These calculated values have been blurred a little, so none is exact

We ran approximate DFT-HSE06 on La on Hf's site next to Ta on Hf's site in monoclinic HfO2 (P21/c) (remark: the host may rearrange around La_Hf–Ta_Hf(+2); the host may rearrange around La_Hf(+2)) and found that its binding energy of the complex for Fermi level at the host's own trapped hole's level (isolated defects minus complex) is -0.13 eV.